Ta3Nb6W [P21/m] by ML-DFT (r2SCAN) => transverse elastic wave velocity vt 1.9 km s⁻¹